Surrogate-model predictions

ML-estimated HSE06 predicts that Mo on Hf's site next to S on O's site in monoclinic HfO2 (P21/c) (remark: shallow levels aren't counted) has a (0/1-) CTL above the VBM of 4.29 eV.
ML-predicted HSE06 predicts that the Ta–F complex (TaGa–FN) in GaN (remark: shallow levels aren't counted) has a (2+/1+) CTL above the VBM of 2.43 eV.
estimated r²SCAN predicts that Mo diffusing interstitially in tetragonal GeO2 (P42/mnm) (rutile, charge state +1) has a migration barrier of 1.47 eV.
ML-estimated HSE06 predicts that the Mn–C complex (Mn(i)–C(i)) in tetragonal SrTiO3 (I4/mcm) has a binding energy of the complex for C(i)^{4+} + Mn(i)^{4+} → (C(i)-Mn(i))^{8+} (isolated defects minus complex) of -0.61 eV.
surrogate HSE06 gives the Sr–Ge complex (SrAl–GeAl) in AlN (remark: shallow levels aren't counted) a (2+/1+) CTL above the VBM of 0.31 eV.
ML-HSE06 predicts that Cr diffusing interstitially in tetragonal SnO2 (P42/mnm) (rutile, charge state +1) has a migration barrier of 0.34 eV.
surrogate HSE06 gives the K–Ga complex (K(i)–Ga(Si)) in 4H-SiC a binding energy of the complex for Ga(Si)^{1-} + K(i)^{1+} → (Ga(Si)-K(i))^{0} (isolated defects minus complex) of 0.68 eV.
ML-HSE06 gives the Ga–Ag complex (GaSi–AgSi) in α-quartz SiO2 (P3221) (remark: shallow levels aren't counted) a (2-/3-) CTL above the VBM of 4.31 eV.
ML-estimated HSE06 predicts that V(O)-mediated As(O) diffusion in monoclinic Ga2O3 (C2/m) (β-phase, charge state -1) has a migration barrier of 3.85 eV.